## single-layer PtTe₂ supported on PtTe
ML-r2SCAN+rVV10 with HSE06 band edges results
remark: this method failed a lab check
Ec − EF at the interface: 0.79 eV